# Predictions of a model fitted to DFT for known or invented materials

Within ML-r²SCAN, copper containing dissolved rhodium at 850 kelvin is found to have a ΔG$_{seg}$ (bulk → GB) of -0.13 eV.